orthorhombic Pa$_{11}$Ir$_{4}$In$_{9}$ in Cmmm, No. 65 was studied in ML-r2SCAN meta-GGA, where its plasma frequency equals 1.82 eV.

Within ML-r2SCAN+rVV10, orthorhombic RbTh$_{2}$Se$_{6}$ in Immm, No. 71 is found to have a plasma frequency of 3.87 eV.

monoclinic Pu7CuB28Rh10 in P2/m was studied in ML-r2SCAN meta-GGA, where its plasma frequency equals 1.36 eV.

Within ML-r2SCAN meta-GGA, Zn7Rh7Au4 in P-31m is found to have a plasma frequency of 4.23 eV.

LiTa12O12 in Im-3m was studied in ML-r2SCAN meta-GGA, where its plasma frequency equals 3.38 eV.

Within ML-r2SCAN meta-GGA, tetragonal CaScMg$_{2}$ in P4/mmm, No. 123 is found to have a plasma frequency of 3.88 eV.

Within ML-r2SCAN, from the Fermi surface, tetragonal VNi$_{4}$Al$_{3}$ in I4/mmm, No. 139 is found to have a mean plasma frequency of 3.26 eV.

Within ML-r2SCAN meta-GGA, monoclinic Ga$_{25}$Sn$_{4}$Pt$_{6}$Au$_{6}$ in C2/m, No. 12 is found to have a plasma frequency of 4.10 eV.

NiAg2Sn2Au4 in P4/nmm was studied in ML-r2SCAN meta-GGA, where its plasma frequency equals 5.98 eV.

orthorhombic YBiScO$_{2}$ in Pmc2$_{1}$, No. 26 was studied in ML-r2SCAN meta-GGA, where its plasma frequency equals 4.48 eV.

Within ML-r2SCAN, from the Fermi surface, cubic AuRh$_{2}$S$_{4}$ in Fd-3m, No. 227 is found to have a mean plasma frequency of 2.24 eV.

hexagonal Nb$_{4}$AgSnSe$_{10}$ in P-62m, No. 189 was studied in ML-r2SCAN+rVV10, where its plasma frequency equals 1.80 eV.

Within ML-r2SCAN meta-GGA, monoclinic Mn$_{4}$RhSe$_{8}$ in C2/m, No. 12 is found to have a plasma frequency of 1.79 eV.

Within ML-r2SCAN meta-GGA, monoclinic PdCuAu$_{2}$ in P2$_{1}$/m, No. 11 is found to have a plasma frequency of 6.48 eV.

Within ML-r2SCAN meta-GGA, orthorhombic EuGa$_{2}$Ca$_{2}$ in Pnma, No. 62 is found to have a plasma frequency of 1.67 eV.

Within ML-r2SCAN meta-GGA, FeIr4Si5 in P4/mmm is found to have a plasma frequency of 4.49 eV.

orthorhombic La$_{9}$Y$_{2}$Co$_{10}$Ag$_{3}$Sb$_{8}$ in Pmm2, No. 25 was studied in ML-r2SCAN meta-GGA, where its plasma frequency equals 1.34 eV.

Cu3Zn5 in P4/mmm was studied in ML-r2SCAN meta-GGA, where its plasma frequency equals 9.03 eV.

tetragonal YCoZnIn$_{2}$ in I-4m2, No. 119 was studied in ML-r2SCAN meta-GGA, where its plasma frequency equals 3.07 eV.

tetragonal MgRhSc$_{2}$ in P4/mmm, No. 123 was studied in ML-r2SCAN meta-GGA, where its plasma frequency equals 4.05 eV.

Within ML-r2SCAN meta-GGA, orthorhombic Fe$_{5}$Co$_{6}$Zn in Immm, No. 71 is found to have a plasma frequency of 5.88 eV.

Within ML-r2SCAN meta-GGA, rhombohedral Y$_{4}$MgSrGa$_{2}$ in R3m, No. 160 is found to have a plasma frequency of 1.87 eV.

Within ML-r2SCAN meta-GGA, ZnHf2Ti3N6 in C2/m is found to have a plasma frequency of 4.21 eV.

Within ML-r2SCAN meta-GGA, cubic ScFe$_{4}$In in F-43m, No. 216 is found to have a plasma frequency of 3.31 eV.